{"compound": "LaGa0.25Sc0.75O3/La0.5Bi0.5In0.5Y0.5O3 on LaIn0.5Lu0.5O3(001)", "method": "an ML model of a dielectric-dependent hybrid+SOC", "remark": "this method failed a lab check", "VBO (LaGa0.25Sc0.75O3 relative to La0.5Bi0.5In0.5Y0.5O3) [eV]": -0.60}
{"compound": "bismuth scandate–KTa0.25Nb0.75O3 heterointerface, pseudomorphic on SrTiO3(001)", "method": "an ML model of a dielectric-dependent hybrid+SOC", "remark": "this method failed a lab check", "VBO (BiScO3 relative to KTa0.25Nb0.75O3) [eV]": 0.94}
{"compound": "potassium tantalate–Ba0.5Sr0.5TiO3 heterointerface, pseudomorphic on Ba0.5Pb0.5Zr0.5Ti0.5O3(001)", "method": "an ML model of a dielectric-dependent hybrid+SOC", "remark": "this method failed a lab check", "VBO (KTaO3 relative to Ba0.5Sr0.5TiO3) [eV]": -0.28}
{"compound": "β-Al0.5In0.5GaO3–β-Al0.5In0.25Ga1.25O3 heterointerface, pseudomorphic on β-In0.25Ga1.75O3(−201)", "method": "an ML model of a dielectric-dependent hybrid+SOC", "remark": "this method failed a lab check", "VBO (β-Al0.5In0.5GaO3 relative to β-Al0.5In0.25Ga1.25O3) [eV]": 0.19}